{"compound": "zinc telluride (100) (F-43m)/molybdenum ditelluride (0001) (P6_3/mmc)", "method": "ML-r2SCAN+rVV10 with HSE06 band edges", "valence offset (film less substrate) [eV]": 0.59}
{"compound": "C20H14N2", "space_group": "No. 2", "method": "ML-r2SCAN and r2SCAN+rVV10", "electronic permittivity": 3.30}
{"compound": "Ti2Pt3Cu3", "space_group": "R32", "method": "ML-PBEsol", "resistivity at 300 K [μΩ cm]": 32.2}
{"compound": "TiTeO", "space_group": "No. 166", "method": "ML-r2SCAN+rVV10", "estimated band gap [eV]": 0.00}
{"compound": "Hf2TiN4", "space_group": "No. 55", "method": "ML-r²SCAN", "mean lattice thermal conductivity with one isotope of each element at 300 K by the Boltzmann equation in r2SCAN [W/(m K)]": 4.7}
{"compound": "non-crystalline 33.3La2O3·58.7SiO2·8ZrO2", "method": "ML-r2SCAN+rVV10", "remark": "a learned potential made the glass", "formation energy [eV/atom]": -3.48}
{"compound": "W4GaSn", "space_group": "No. 125", "method": "ML-r²SCAN", "bulk modulus [GPa]": 204}
{"compound": "(100)-oriented BaRhPdAl5 surface", "space_group": "No. 44", "method": "ML-LDA", "work function [eV]": 4.11}
{"compound": "(10-12)-oriented BaMg2I6 surface", "space_group": "No. 162", "method": "ML-r²SCAN", "ionization potential [eV]": 6.49}
{"compound": "(011)-oriented ThMoSn2 surface", "space_group": "No. 62", "method": "ML-r²SCAN", "surface energy [J/m2]": 0.96}
{"compound": "BaCaBeSe3", "space_group": "No. 10", "method": "ML-r2SCAN+rVV10", "formation energy [eV/atom]": -1.82}
{"compound": "(105)-oriented RbFeTe2 surface", "space_group": "No. 119", "method": "ML-r2SCAN+rVV10", "surface energy [J/m2]": 0.35}
{"compound": "B2OS2", "space_group": "Pnma", "system": "(100) surface, from the bulk band edges", "method": "ML-r2SCAN+rVV10", "ionization potential [eV]": 6.59}
{"compound": "Cs2SrGeO4", "space_group": "No. 11", "method": "ML-r²SCAN", "electron effective mass [m_e]": 0.41}
{"compound": "Sc3Cu2In3", "space_group": "No. 189", "method": "ML-r²SCAN", "bulk modulus [GPa]": 85}
{"compound": "Pb4SiO6", "space_group": "No. 9", "method": "ML-r2SCAN+rVV10", "mean lattice thermal conductivity with one isotope of each element at 300 K by the Boltzmann equation in r2SCAN [W/(m K)]": 0.84}
{"compound": "ScAl4GeAs5", "space_group": "No. 1", "system": "Al_i migration, ion charge: 3, path: the easiest", "method": "ML-r2SCAN on a learned potential's paths", "migration barrier [eV]": 0.76}
{"compound": "Sr2SnTiO6", "space_group": "No. 146", "system": "neutral O vacancy (V_O), O-rich growth conditions", "method": "ML-r²SCAN", "formation energy [eV]": 4.57}
{"compound": "(100)-oriented K8AlCu3As4 surface", "space_group": "No. 14", "method": "ML-r2SCAN+rVV10", "ionization potential [eV]": 1.73}
{"compound": "WCoSn", "space_group": "No. 62", "method": "ML-r²SCAN", "resistivity at 300 K [μΩ cm]": 97}
{"compound": "iron platinum (001) (P4/mmm)/ScAlN2(110) (Pmc2_1) [wurtzite (10-10)], fit 2", "method": "ML-r2SCAN+rVV10 with HSE06 band edges", "remark": "this method failed a lab check", "electron barrier [eV]": 1.80}
{"compound": "indium(110) (I4/mmm)/BiCuS2(100) (Pnma)", "method": "ML-r2SCAN+rVV10 with HSE06 band edges", "remark": "this method failed a lab check", "electron barrier [eV]": 0.30}
{"compound": "Gd2ScRhO6", "space_group": "P21/c", "system": "(010) surface, from the bulk band edges", "method": "ML-r²SCAN", "ionization potential [eV]": 5.21}
{"compound": "GaP0.5Sb0.5/In0.3125Ga0.6875As0.9375P0.0625 on In0.75Al0.25As(001)", "method": "ML-HSE06 + spin-orbit coupling", "remark": "this method failed a lab check", "hole barrier from the first layer into the second [eV]": 0.19}
{"compound": "gadolinium contact on O-terminated diamond(001)", "method": "ML-r2SCAN with HSE06 band edges", "remark": "this method failed a lab check; 4f levels left out", "electron barrier [eV]": 3.78}
{"compound": "amorphous SiO2/HfO2 with an oxide layer of 75% Ge and 25% Sc", "method": "ML-r²SCAN", "remark": "a learned potential made the glass; this method failed a lab check; the HfO2 is largely crystalline", "threshold shift [V]": -0.074}
{"compound": "KZr2Cu2Bi3", "space_group": "P-3m1", "method": "ML-r²SCAN", "bulk modulus [GPa]": 40.2}
{"compound": "silver oxide (110) (Pn-3m)/zinc thioaluminate (110) (Fd-3m)", "method": "ML-r2SCAN+rVV10 with HSE06 band edges", "valence offset (film less substrate) [eV]": 1.10}
{"compound": "R-3m RbTbS2(0001) on F-43m AlP(110)", "method": "ML-r2SCAN+rVV10 with HSE06 band edges", "remark": "4f levels left out", "valence offset (film less substrate) [eV]": 1.77}
{"compound": "SrMgCu2", "space_group": "No. 225", "method": "ML-r²SCAN", "estimated band gap [eV]": 0.00}
{"compound": "non-crystalline 69Nb2O5·31La2O3", "method": "ML-r²SCAN", "remark": "a learned potential made the glass", "static dielectric constant": 22.7}
{"compound": "(100)-oriented Ba2Be3N3Cl surface", "space_group": "No. 64", "method": "ML-r²SCAN", "ionization potential [eV]": 3.15}